Formula	Symmetry	Method	Result
Ba2Ga2SiO7	P21, monoclinic	ML-HSE06	electronic contribution to the dielectric constant 2.99
ZnGa2P2S	Cmc21	ML-r2SCAN	high-frequency dielectric constant ε_∞ (r2SCAN) 7.92
TiGe15H64	P1	ML-r2SCAN	high-frequency dielectric constant ε_∞ (r2SCAN) 2.75
TlYS2	P63/mmc	ML-r2SCAN	electronic contribution to the dielectric constant 6.59